Estimated by a model fitted to DFT

ML-r2SCAN run on SnO in P4/nmm, Ta migration by the interstitial mechanism, tetragonal, charge +3 finished: migration enthalpy = 1.32 eV
ML-HSE06 run on ZB GaAs, Cd at a Ga site paired with Si at an As site finished: pair binding energy for a Fermi level at the conduction band's bottom = -0.58 eV
ML-estimated HSE06 run on θ-Al2O3, nearest-neighbour configuration of Ag on the Al sublattice and an extra H atom between lattice sites finished: binding energy of the pair in charge state -1 = 1.86 eV
ML-predicted HSE06 run on wurtzite GaN, 1NN complex of the Cl_N substitutional defect with substitutional C on the Ga site (remark: shallow levels aren't counted) finished: ε(+1/0) above the valence band maximum = 3.06 eV
surrogate HSE06 run on monoclinic HfO2 in P21/c, single Na interstitial next to the Mg_Hf substitutional defect (remark: shallow levels aren't counted) finished: +1/-1 thermodynamic level below the CBM = 4.7 eV
ML-HSE06 run on wurtzite BeO, B on Be's site next to Ba on Be's site (remark: shallow levels aren't counted) finished: E(+1/-1) − E_VBM = 7.17 eV
ML-HSE06 run on β-Ga2O3, extra N atom between lattice sites as a nearest neighbour of the Co interstitial (remark: shallow levels aren't counted) finished: ε(+1/0) referenced to the valence band edge = 2.95 eV
ML-predicted HSE06 run on InGaZnO4 in P2/m, Zr_Ga-V_Zn pair, an ordered alloy (remark: shallow levels aren't counted) finished: ε(0/-1) referenced to the valence band edge = 0.83 eV
ML-estimated r2SCAN run on In2O3, vacancy-mediated Li_In (V_In partner) in the -5 charge state, bixbyite finished: migration barrier = 1.62 eV
ML-estimated HSE06 run on 3C-GaP, S-on-P substitution and a single Hf atom replacing Ga side by side (remark: shallow levels aren't counted) finished: thermodynamic +2/0 level above the valence band = 1.96 eV
ML-predicted HSE06 run on 4H-SiC, nearest-neighbor pair of Ti in place of one Si atom and substitutional Cl on the C sublattice finished: binding energy (positive if they attract) (Cl_C(+2) + Ti_Si(0) → Cl_C–Ti_Si(+2)) = 1.46 eV
ML-estimated HSE06 run on monoclinic ZrO2, Ta_Zr-Ti_Zr pair finished: binding energy (positive if they attract) (Ta_Zr(0) + Ti_Zr(-2) → Ta_Zr–Ti_Zr(-2)) = 0.06 eV
surrogate HSE06 run on zircon, ZrSiO4, Li occupying one Zr site and Sb on the Si sublattice on neighbouring sites finished: energy lowering upon pairing, Li_Zr(0) + Sb_Si(+1) → Li_Zr–Sb_Si(+1) = 0.57 eV
ML-HSE06 run on hafnon (HfSiO4), In on Hf's site next to La on Hf's site finished: E_B (neutral) = 0.38 eV
surrogate HSE06 run on alpha-quartz SiO2 in P3221, complex of the Ag-on-Si substitution and a single C interstitial at nearest-neighbour separation finished: binding energy (positive if they attract) (Ag_Si(-2) + C_i(0) → Ag_Si–C_i(-2)) = 3.29 eV
estimated HSE06 run on zinc-blende InP in F-43m, complex of the N_i defect and Al substituting for In at nearest-neighbour separation (remark: shallow levels aren't counted) finished: transition level below conduction band (0/-1) = 0.43 eV
ML-estimated HSE06 run on h-BN in P63/mmc, nearest-neighbour pair of P at a site normally held by N and an extra Cl atom between lattice sites finished: Fermi-level-dependent binding energy at the conduction band's bottom = 0.89 eV
ML-HSE06 run on CuAu-I ordered InGaAs2 in P-4m2, complex of boron at an indium site and interstitial nickel, an ordered alloy finished: pair binding energy for a Fermi level at the conduction band's bottom = 0.21 eV
ML-HSE06 run on silicon, nearest-neighbor pair of a Cl_i interstitial and a Mg_Si substitution finished: pair binding energy at total charge 0 = 1.58 eV
estimated HSE06 run on germanium, Ti on the Ge site beside Ga replacing a Ge atom finished: neutral binding energy = -0.02 eV
surrogate HSE06 run on zinc-blende BAs, one P atom in place of a host As atom as a nearest neighbour of one C atom in place of a host B atom finished: reaction energy gain for C_B(+1) + P_As(0) → C_B–P_As(+1) = 0.08 eV
estimated HSE06 run on zinc-blende CdTe, complex of an Ag_Cd substitution and Mg replacing a Cd atom finished: energy gain upon Ag_Cd(0) + Mg_Cd(0) → Ag_Cd–Mg_Cd(0) = 0.05 eV
estimated HSE06 run on wurtzite AlN, Ge on Al's site next to interstitial Li (remark: shallow levels aren't counted) finished: CBM-referenced depth of ε(+2/0) = 1.7 eV
ML-predicted HSE06 run on fluorite CeO2, complex of scandium at a cerium site and yttrium substituting for cerium (remark: shallow levels aren't counted) finished: ε(0/-2) measured down from the conduction band edge = 2.4 eV
surrogate r2SCAN run on ZnO in P63mc, N(O) diffusing via V(O) [-1], wurtzite finished: activation energy for migration = 2.69 eV
estimated HSE06 run on zinc-blende GaSb, Te_Sb-Li_i complex (remark: shallow levels aren't counted) finished: +2/0 ionization level above the VBM = 0.61 eV
estimated r2SCAN run on zinc-blende ZnTe, +2 state of Cr(i) finished: migration enthalpy = 0.77 eV
ML-predicted HSE06 run on 2H-WSe2, F on Se's site next to Na on W's site finished: binding energy in the neutral charge state = 2.81 eV
surrogate HSE06 run on 2H-MoS2 in P63/mmc, Hf_Mo-K_Mo pair (remark: shallow levels aren't counted) finished: energy of the +1/0 transition below the conduction band bottom = 1.4 eV
estimated HSE06 run on MgO in Fm-3m, Cl_O-O_Mg complex finished: energy gain upon Cl_O(+1) + O_Mg(-3) → Cl_O–O_Mg(-2) = 3.17 eV
estimated HSE06 run on antiferrodistortive SrTiO3, Sn on the Ti site beside Al on the Ti site (remark: shallow levels aren't counted) finished: E(+1/-1) − E_VBM = 0.43 eV
ML-estimated HSE06 run on bixbyite Sc2O3, molybdenum on the scandium site paired with an extra, interstitial cobalt atom (remark: shallow levels aren't counted) finished: +1/0 thermodynamic level (from VBM) = 4.4 eV